Estimated by a model fitted to DFT

[surrogate r2SCAN+rVV10] P-3m1 SnS2(0001) on P-3m1 MgI2(0001): separation work = 0.2 J m⁻²
[surrogate r2SCAN+rVV10] YAg(110) [Pm-3m]/Hf3Ge2(110) [P4/mbm] interface: separation work = 3.2 J m⁻²
[surrogate r2SCAN+rVV10] Fm-3m SrCl2(110) on Fd-3m C(110): separation work = 0.29 J m⁻²
[surrogate r2SCAN+rVV10] Sr2Ru3O10(100) [C2/m]/Ta(110) [Im-3m] interface: separation work = 4.1 J m⁻²
[surrogate r2SCAN+rVV10] CuCrO2(1-102) [R-3m]/SrBiO3(10-1) [P21/c] interface: separation work = 1.7 J m⁻²
[surrogate r2SCAN+rVV10] ScPt(111) [Pm-3m]/LaPd3(100) [Pm-3m] interface: separation work = 3.37 J m⁻²
[surrogate r2SCAN+rVV10] I-42m Cu2ZnGeS4(001) on Fm-3m BaSe(100): separation work = 0.65 J m⁻²
[surrogate r2SCAN+rVV10] Pm-3m VIr3(111) on Fddd TiSi2(001): separation work = 5.3 J m⁻²
[surrogate r2SCAN+rVV10] Sr3P4(100) [Fdd2]/Ba2SnO4(001) [I4/mmm] interface: separation work = 0.57 J m⁻²
[surrogate r2SCAN+rVV10] NbSi2(10-11) [P6222]/NiMnSb(111) [F-43m] interface: separation work = 3.19 J m⁻²
[surrogate r2SCAN+rVV10] YNi2(100) [Fd-3m]/Zr3GeO8(001) [I-42m] interface (remark: this method failed a lab check: work of separation): separation work = 2.67 J m⁻²
[surrogate r2SCAN+rVV10] W(110) [Im-3m]/Ge2Sb2Te5(0001) [P-3m1] interface (remark: this method failed a lab check: work of separation): separation work = 1.88 J m⁻²
[surrogate r2SCAN+rVV10] VB(111) [Cmcm]/BaGeF6(11-20) [R-3m] interface (remark: this method failed a lab check: work of separation): separation work = 0.62 J m⁻²
[surrogate r2SCAN+rVV10] ZnSe(110) [F-43m]/PbTe(110) [Fm-3m] interface: separation work = 0.36 J m⁻²
[surrogate r2SCAN+rVV10] FePd(001) [P4/mmm]/GeAsSe(001) [Pnna] interface (remark: this method failed a lab check: work of separation): separation work = 1.63 J m⁻²
[surrogate r2SCAN+rVV10] P63/mmc Hf(10-11) on P63mc ZnS(10-10) (remark: this method failed a lab check: work of separation): separation work = 2.02 J m⁻²
[surrogate r2SCAN+rVV10] InGaSb2(100) [P-4m2] [zincblende (110)]/La2Hf2O7(110) [Fd-3m] interface: separation work = 0.49 J m⁻²
[surrogate r2SCAN+rVV10] interface between Fe(110) and TiC(001) (remark: this method has passed no lab check, and failed one on pairs that react): ideal work of separation (W_sep) = 3.56 J m⁻²
[surrogate r2SCAN+rVV10] Fe3Al2Si4(010) [Cmcm]/Bi2Ru2O7(110) [Fd-3m] interface: separation work = 3.91 J m⁻²
[surrogate r2SCAN+rVV10] Fm-3m Li3Sb(100) on Pmn21 Te2SO7(010): separation work = 1.24 J m⁻²
[surrogate r2SCAN+rVV10] Hf(0001) [P63/mmc]/HfTe3(001) [P21/m] interface: separation work = 2.4 J m⁻²
[surrogate r2SCAN+rVV10] WC(10-11) [P-6m2]/LaMg2(111) [Fd-3m] interface: separation work = 2.99 J m⁻²
[surrogate r2SCAN+rVV10] Hf5Te4(110) [I4/m]/In(110) [I4/mmm] interface: separation work = 0.98 J m⁻²
[surrogate r2SCAN+rVV10] SrGa4(103) [I4/mmm]/NbAs(001) [I41md] interface: separation work = 2.76 J m⁻²